Estimated by a model fitted to DFT

crystal & theory & remark & ideal work of separation [J/m2] \\
\hline
Im$\bar{3}$m K (110)/Pm$\bar{3}$m LuMg (110) & ML-predicted r2SCAN+rVV10 & - & 0.7 \\
P2$_1$/m Ta$_2$Se$_3$ (10$\bar{1}$)/Pm$\bar{3}$n V$_3$Ge (110) & ML-predicted r2SCAN+rVV10 & - & 2.4 \\
Fm-3m Cu(110) on Pm-3m RuAl(100) & ML-predicted r2SCAN+rVV10 & - & 4.1 \\
Fm-3m Ag(110) on Pm-3m TmTl(100) & ML-predicted r2SCAN+rVV10 & - & 2.4 \\
Pbcn Mo$_2$C (101)/I4$_1$/amd GdVO$_4$ (100) & ML-predicted r2SCAN+rVV10 & this method failed a lab check: work of separation & 1.7 \\
Fm$\bar{3}$m BaF$_2$ (111)/Pmn2$_1$ Cu$_3$PSe$_4$ (010) & ML-predicted r2SCAN+rVV10 & - & 0.3 \\
R$\bar{3}$m PdCoO$_2$ (01$\bar{1}$2)/Pm$\bar{3}$m TmAu (111) & ML-predicted r2SCAN+rVV10 & - & 3.1 \\
R-3m PtCoO2(01-12) on Pm-3m BaSnO3(110) & ML-predicted r2SCAN+rVV10 & this method failed a lab check: work of separation & 1.3 \\
I4/mmm VNi$_3$ (112)/P6$_3$/mmc BN (0001) & ML-predicted r2SCAN+rVV10 & this method failed a lab check: work of separation & 1.1 \\
P6$_3$/mmc C (0001)/P6$_3$/mmc SrAgP (0001) & ML-predicted r2SCAN+rVV10 & this method failed a lab check: work of separation & 0.8 \\
P42/nmc HfO2(100) on P-31m Li2ZrF6(10-10) & ML-predicted r2SCAN+rVV10 & - & 1 \\
I4/mmm NbPd3(101) on R-3c Ga2O3(01-12) & ML-predicted r2SCAN+rVV10 & this method failed a lab check: work of separation & 3.3 \\
Immm RbO (011)/C2/c Ta$_2$O$_5$ (100) & ML-predicted r2SCAN+rVV10 & - & 0.5 \\
Fm-3m Pb(100) on P4/mmm NbIr(101) & ML-predicted r2SCAN+rVV10 & - & 2.1 \\
P6$_3$/mcm Sc$_5$Si$_3$ (10$\bar{1}$0)/P6/mmm LaCu$_2$ (10$\bar{1}$1) & ML-predicted r2SCAN+rVV10 & - & 2.4 \\
Fm-3m Co2MnSi(111) on Fm-3m Ag(111) & ML-predicted r2SCAN+rVV10 & - & 2.7 \\
I4/mmm NbGa3(001) on Pm-3m HfIr3(100) & ML-predicted r2SCAN+rVV10 & - & 6.1 \\
Pbam Y4C5(010) on P4/mbm Ta3B2(110) & ML-predicted r2SCAN+rVV10 & - & 3.5 \\
P4$_2$/mnm Ti$_2$N (110)/Cmcm YGe (111) & ML-predicted r2SCAN+rVV10 & - & 2.6 \\
Pbca HfO$_2$ (010)/Fm$\bar{3}$m KF (100) & ML-predicted r2SCAN+rVV10 & - & 1.1 \\
Imm2 Cu$_2$SnTe$_3$ (010)/P6$_3$/mmc Ti$_2$AlN (10$\bar{1}$0) & ML-predicted r2SCAN+rVV10 & - & 1.3 \\
LiCoO₂(101̄4) with a Rb₂PtS₂(001) overlayer & ML-predicted r2SCAN+rVV10 & - & 0.5 \\
P4/mmm Sr2Nb5O9(001) on Fd-3m Ge(111) & ML-predicted r2SCAN+rVV10 & this method failed a lab check: work of separation & 1.4 \\
Fddd TiGe2(111) on Pnma TiSi(210) & ML-predicted r2SCAN+rVV10 & - & 2.5 \\
C2/c Ta2O5(100) on R-3m RbTmS2(10-14) & ML-predicted r2SCAN+rVV10 & - & 0.7 \\
I4/mmm MoSi2(110) on I4/mmm Pr2O2Te(103) & ML-predicted r2SCAN+rVV10 & this method failed a lab check: work of separation & 1.4 \\
Pbam Pb$_3$O$_4$ (100)/I23 Bi$_{12}$GeO$_{20}$ (100) & ML-predicted r2SCAN+rVV10 & - & 0.9 \\
R$\bar{3}$m PdCoO$_2$ (0001)/Pm$\bar{3}$m Ni$_3$Si (100) & ML-predicted r2SCAN+rVV10 & - & 5.4 \\
Pa$\bar{3}$ RuS$_2$ (100)/Cmc2$_1$ Bi$_2$GeO$_5$ (100) & ML-predicted r2SCAN+rVV10 & - & 1.4 \\
P6$_3$/mmc SrCuAs (11$\bar{2}$0)/Fm$\bar{3}$m PbF$_2$ (111) & ML-predicted r2SCAN+rVV10 & - & 1 \\
I4/mmm MoSi$_2$ (101)/P$\bar{6}$m2 GaSe (0001) & ML-predicted r2SCAN+rVV10 & this method failed a lab check: work of separation & 0.3 \\
Fm$\bar{3}$m ZrC (100)/Cmcm Ca$_3$VN$_3$ (001) & ML-predicted r2SCAN+rVV10 & this method failed a lab check: work of separation & 2.4 \\